These calculated values have been blurred a little, so none is exact

CdTe, complex of a substitutional Na impurity at the Cd site and a Cd-site vacancy | approximate HSE06 | pair binding energy (positive means attraction) for Na_Cd′ + V_Cd′′ → (Na_Cd-V_Cd)′′′: -0.93 eV
ordered Hf0.5Zr0.5O2 (Pc, monoclinic), complex of a substitutional Al impurity at the Hf site and a substitutional La impurity at the Hf site, ordered mixed crystal | approximate HSE06 (remark: the host may rearrange around Al_Hf–La_Hf(+2); the host may rearrange around Al_Hf–La_Hf(+1)) | double donor level (2+/+) above E_v: 0.34 eV
bixbyite In2O3, complex of a substitutional C impurity at the O site and a substitutional W impurity at the In site | approximate HSE06 (remark: a level of C_O–W_In may be missing) | pair binding energy (positive means attraction) for neutral defects: 2.31 eV
AlN, complex of a substitutional Be impurity at the Al site and a substitutional Mg impurity at the Al site | approximate HSE06 | pair binding energy (positive means attraction) for Be_Al× + Mg_Al′ → (Be_Al-Mg_Al)′: 0.2 eV
β-Ga2O3, complex of a substitutional Be impurity at the Ga site and a substitutional Li impurity at the Ga site | approximate HSE06 | pair binding energy (positive means attraction) for Be_Ga′ + Li_Ga′′ → (Be_Ga-Li_Ga)′′′: -0.6 eV
alpha-Al2O3 (R-3c), Ge on Al's site next to a vacancy of Al | approximate HSE06 (remark: Ge_Al–v_Al can rearrange into a lower defect) | acceptor ionization energy (0/-): 1.08 eV
ZnO, complex of a substitutional Ag impurity at the Zn site and a substitutional Sn impurity at the Zn site | approximate HSE06 | double donor level (2+/+) below E_c: 2 eV
monoclinic HfO2 (P21/c), Mg on Hf's site next to Sn on Hf's site | approximate HSE06 | pair binding energy (positive means attraction) for Mg_Hf′′ + Sn_Hf′′ → (Mg_Hf-Sn_Hf)′′′′: -0.3 eV